According to ML-DFT-r2SCAN, Mn4BiSbF16 in P-1 has a bulk modulus of 42.5 GPa.